Calculated results with some random noise added

zinc-blende CdTe, Ga at the Cd position next to In at the Cd position by approximate DFT-HSE06 → pair binding energy (positive means attraction) for Ga_Cd^{+} + In_Cd^{+} → (Ga_Cd–In_Cd)^{2+} -0.55 eV
diamond cubic Si [Fd-3m], Sn on Si's site next to a vacancy of Si by approximate DFT-HSE06 (remark: the host may rearrange around v_Si(-2)) → pair binding energy (positive means attraction) for Sn_Si^{0} + V_Si^{2-} → (Sn_Si–V_Si)^{2-} 1.37 eV
cubic C [Fd-3m], Ge at a substitutional site next to a H interstitial by approximate DFT-HSE06 → pair binding energy (positive means attraction) for Ge_C^{0} + H_i^{+} → (Ge_C–H_i)^{+} 0.34 eV
wurtzite ZnO [P63mc], Ag on Zn's site next to interstitial Zn by approximate DFT-HSE06 → pair binding energy (positive means attraction) for p-type limit, E_F = E_v 0.51 eV
c-BAs, Si at the As position next to the B vacancy by approximate DFT-HSE06 → pair binding energy (positive means attraction) for Si_As^{-} + V_B^{0} + h⁺ → (Si_As–V_B)^{0} 1.5 eV
anatase TiO2 [I41/amd], F on O's site next to Mg on Ti's site by approximate DFT-HSE06 → pair binding energy (positive means attraction) for F_O^{+} + Mg_Ti^{2-} → (F_O–Mg_Ti)^{-} 0.58 eV
monoclinic ZrO2 [P21/c], La at the Zr position next to N at the O position by approximate DFT-HSE06 (remark: the host may rearrange around La_Zr–N_O(+6); La_Zr–N_O(+6) may not be converged; the host may rearrange around La_Zr(+2)) → pair binding energy (positive means attraction) for Fermi level at the host's own trapped hole's level 0.91 eV
α-Al2O3, O vacancy next to the O vacancy by approximate DFT-HSE06 → pair binding energy (positive means attraction) for E_F = E_v + E_g/2 0.43 eV
β-Si3N4, Al at the Si position next to Al at the Si position by approximate DFT-HSE06 → pair binding energy (positive means attraction) for neutral pair from neutral constituents 0.34 eV
zinc-blende AlAs, O at the As position next to O at the As position by approximate DFT-HSE06 (remark: the host may rearrange around O_As–O_As(0)) → pair binding energy (positive means attraction) for O_As^{0} + O_As^{0} → (O_As–O_As)^{0} 1.66 eV
zinc-blende GaAs [F-43m], B on Ga's site next to Ga on As's site by approximate DFT-HSE06 (remark: B_Ga–Ga_As can rearrange into a lower defect) → pair binding energy (positive means attraction) for E_F = E_v + E_g/2 -0.05 eV
wurtzite GaN [P63mc], B on Ga's site next to Ge on Ga's site by approximate DFT-HSE06 → pair binding energy (positive means attraction) for B_Ga^{0} + Ge_Ga^{+} → (B_Ga–Ge_Ga)^{+} -0.44 eV
zinc-blende ZnS [F-43m], Ag on Zn's site next to Cl on S's site by approximate DFT-HSE06 → pair binding energy (positive means attraction) for Ag_Zn^{0} + Cl_S^{+} → (Ag_Zn–Cl_S)^{+} 0.44 eV
4H-SiC [P63mc], F at the C position next to the C vacancy by approximate DFT-HSE06 → pair binding energy (positive means attraction) for F_C^{+} + V_C^{2+} → (F_C–V_C)^{3+} -0.05 eV
monoclinic HfO2 [P21/c], C on O's site next to interstitial Li by approximate DFT-HSE06 → pair binding energy (positive means attraction) for C_O^{0} + Li_i^{+} → (C_O–Li_i)^{+} 0.4 eV
cubic Cu2O [Pn-3m], Mg at the Cu position next to Na at the Cu position by approximate DFT-HSE06 (remark: the host may rearrange around Mg_Cu–Na_Cu(-1); the host may rearrange around Mg_Cu(-1)) → pair binding energy (positive means attraction) for Mg_Cu^{-} + Na_Cu^{0} → (Mg_Cu–Na_Cu)^{-} 0.67 eV